Machine-learning estimates, not calculations

| crystal | theory | remark | work of separation [J/m²] |
|---|---|---|---|
| Zn (0001) on top of Ni2B (101) | ML-estimated r2SCAN+rVV10 | this method has passed no lab check, and failed one on pairs that react | 3.1 |
| Au (001) on top of Si-terminated W5Si3 (110) | ML-estimated r2SCAN+rVV10 | this method has passed no lab check, and failed one on pairs that react | 2.4 |
| P4132 Nb3Al2C (100)/Fm-3m BaTe (100) junction | ML-estimated r2SCAN+rVV10 | this method failed a lab check: work of separation | 1.4 |
| Im-3m Cs(100) on P4/nmm HfSiS(001) | ML-estimated r2SCAN+rVV10 | - | 0.6 |